cubic HfRu(110)/chalcopyrite MgGeAs2(110) by ML-r2SCAN+rVV10 with HSE06 band edges (remark: this method failed a lab check) => n-SBH 0.50 eV
delafossite PtCoO2(01-12)/tetragonal SnO2(101) by ML-r2SCAN+rVV10 with HSE06 band edges (remark: this method failed a lab check) => n-SBH 0.23 eV
face-centered cubic Ag(111)/cubic BaZrO3(100) by ML-r2SCAN+rVV10 with HSE06 band edges (remark: this method failed a lab check) => n-SBH 1.48 eV
fluorite-type NiSi2(111)/hexagonal Si3N4(0001) by ML-r2SCAN+rVV10 with HSE06 band edges (remark: this method failed a lab check) => n-SBH 4.08 eV
hexagonal NbB2(10-11)/cubic K2Se(110) by ML-r2SCAN+rVV10 with HSE06 band edges (remark: this method failed a lab check) => n-SBH 0.54 eV
hexagonal Hf(10-11)/hexagonal WSe2(0001) by ML-r2SCAN+rVV10 with HSE06 band edges (remark: this method failed a lab check) => n-SBH 0.57 eV
fcc Ni(111)/cubic MgSe2(110) by ML-r2SCAN+rVV10 with HSE06 band edges (remark: this method failed a lab check) => n-SBH 1.34 eV
Fm-3m VN(100) on R-3m RbSmSe2(10-14) by ML-r2SCAN+rVV10 with HSE06 band edges (remark: this method failed a lab check; 4f levels left out) => n-SBH 0.87 eV
tetragonal Ti2N(110)/orthorhombic CrSBr(001) by ML-r2SCAN+rVV10 with HSE06 band edges (remark: this method failed a lab check) => n-SBH 0.34 eV
Pm-3m Sc3InN(100) on F-43m GaAs(110) by ML-r2SCAN+rVV10 with HSE06 band edges (remark: this method failed a lab check) => n-SBH 0.67 eV
orthorhombic NiGe(101)/rhombohedral Ge4As2Te7(0001) by ML-r2SCAN+rVV10 with HSE06 band edges (remark: this method failed a lab check) => n-SBH 0.12 eV
hexagonal NiAs(10-10)/InSe(0001) (P-6m2) by ML-r2SCAN+rVV10 with HSE06 band edges (remark: this method failed a lab check) => n-SBH 0.24 eV
Pm-3m Ba3SnO(111) on Ia-3 Mg3P2(110) by ML-r2SCAN+rVV10 with HSE06 band edges (remark: this method failed a lab check) => n-SBH 0.26 eV
P63/mmc Cr2AlC(0001) on Fm-3m CrN(100) by ML-r2SCAN+rVV10 with HSE06 band edges (remark: this method failed a lab check) => n-SBH 0.31 eV
cubic LaCd(111)/rhombohedral Ga2O3(10-11) by ML-r2SCAN+rVV10 with HSE06 band edges (remark: this method failed a lab check) => n-SBH 0.17 eV
P4/mmm CoPt(101) on R-3 Y6WO12(10-11) by ML-r2SCAN+rVV10 with HSE06 band edges (remark: this method failed a lab check) => n-SBH 1.03 eV